Machine-learning estimates, not calculations

Within surrogate r2SCAN+rVV10, W₂C (101) deposited on LaRh (010) is found to have an interface separation energy of 2.95 J/m^2. Ga (111) deposited on NiSi (111) was studied in surrogate r2SCAN+rVV10, where its interface separation energy equals 2.77 J/m^2. Within surrogate r2SCAN+rVV10, Fm-3m Pt(111) on Imm2 Cu2GeTe3(121) is found to have an interface separation energy of 2.24 J/m^2. Mo₅Ge₃ (110) deposited on TlAlF₄ (001) was studied in surrogate r2SCAN+rVV10 (remark: this method failed a lab check: work of separation), where its interface separation energy equals 0.46 J/m^2. Within surrogate r2SCAN+rVV10, Nd₂O₂S (0001) deposited on SrSb₂O₆ (10-11) is found to have an interface separation energy of 1.54 J/m^2. Li (110) on ruthenium diboride-structured RuB₂ (110) was studied in surrogate r2SCAN+rVV10 (remark: this method has passed no lab check, and failed one on pairs that react), where its work of interfacial separation per unit area equals 2.72 J/m^2. MgIn₂S₄ (100) deposited on tetragonal ZrO₂ (001) was studied in surrogate r2SCAN+rVV10, where its interface separation energy equals 0.67 J/m^2. Within surrogate r2SCAN+rVV10, Ti₅Si₄ (101) deposited on CuCrO₂ (1-102) (remark: this method failed a lab check: work of separation) is found to have an interface separation energy of 2.15 J/m^2.